{"compound": "Au3CoCu4Pt13Ru7", "space_group": "P4mm", "method": "ML-r2SCAN", "size of the spin polarisation at Fermi level [%]": 0.8}
{"compound": "AsAuS2Se2", "space_group": "Pmna", "method": "ML-r²SCAN+rVV10 and r²SCAN", "strongest infrared line's intensity [km/mol]": 258}